Machine-learning estimates, not calculations

{"formula": "rhombohedral LaAlO3", "sg": "R-3c", "case": "Be on Al's site next to Zr on La's site", "xc": "estimated HSE06", "remark": "shallow levels aren't counted", "transition level below conduction band (+1/0) [eV]": 4.69}
{"formula": "quartz-type GeO2", "case": "B substituting for Ge directly beside N substituting for O", "xc": "ML-HSE06", "remark": "shallow levels aren't counted", "location of ε(+2/+1) above the valence band edge [eV]": 1.23}
{"formula": "monoclinic HfO2", "case": "Se on the O sublattice adjacent to the Br_O substitutional defect", "xc": "ML-HSE06", "energy gain upon Br_O(-1) + Se_O(0) → Br_O–Se_O(-1) [eV]": 0.74}
{"formula": "AlN", "case": "Ag_i in charge state 0, wurtzite", "xc": "ML-predicted HSE06", "rate-limiting migration barrier [eV]": 0.6}
{"formula": "diamond cubic Si", "sg": "Fd-3m", "case": "In on the Si sublattice paired with the Sc_Si substitutional defect at nearest-neighbour distance", "xc": "ML-HSE06", "remark": "shallow levels aren't counted", "transition level below conduction band (+1/0) [eV]": 0.97}
{"formula": "bixbyite Y2O3", "case": "In on Y's site next to Si on O's site", "xc": "surrogate HSE06", "binding energy (positive if they attract) (Fermi level at the conduction band's bottom) [eV]": 0.38}
{"formula": "HfZrO4", "sg": "Pc", "case": "single Be atom replacing Zr directly beside a vacancy left by a missing O atom, an ordered alloy", "xc": "ML-predicted HSE06", "energy released by the reaction Be_Zr(-2) + v_O(0) → Be_Zr–v_O(-2) [eV]": 0.31}
{"formula": "cubic BAs", "sg": "F-43m", "case": "complex of the Al-on-B substitution and one La atom in place of a host B atom at nearest-neighbour separation", "xc": "surrogate HSE06", "remark": "shallow levels aren't counted", "ε(+1/0) above the valence band maximum [eV]": 0.01}
{"formula": "GaAs", "sg": "F-43m", "case": "interstitial Sc with charge +1, zinc-blende", "xc": "estimated HSE06", "energy barrier for diffusion (excluding formation) [eV]": 1.48}
{"formula": "monoclinic ZrO2", "case": "substitutional tungsten on the zirconium sublattice paired with interstitial nickel", "xc": "ML-estimated HSE06", "binding energy (positive if they attract) (W_Zr(+1) + Ni_i(0) → W_Zr–Ni_i(+1)) [eV]": 0.49}
{"formula": "YOF", "sg": "R-3m", "case": "-3 state of As_Y–V_Y pair, rhombohedral", "xc": "surrogate HSE06", "migration barrier [eV]": 2.76}
{"formula": "Sc2O3", "sg": "Ia-3", "case": "Mn(i) in the 0 charge state, bixbyite", "xc": "surrogate r2SCAN", "kinetic barrier to long-range diffusion [eV]": 0.85}